Predictions of a model fitted to DFT for known or invented materials (not calculations)

ML-r2SCAN with HSE06 band edges run on Yb₃Si₅ in contact with BP(110) (remark: this method failed a lab check) finished: Schottky barrier to the conduction band = 1.3 eV
ML-r2SCAN with HSE06 band edges run on Pt₇Cu in contact with AlGaSb₂(001) (remark: this method failed a lab check) finished: Schottky barrier to the conduction band = 0.6 eV
ML-r2SCAN with HSE06 band edges run on Nb₃Au₂ in contact with GaN(0001̄) (remark: this method failed a lab check) finished: Schottky barrier to the conduction band = 1.0 eV
ML-r2SCAN with HSE06 band edges run on ZrNi₂Ga in contact with ZnTe(001) (remark: this method failed a lab check) finished: Schottky barrier to the conduction band = 1.1 eV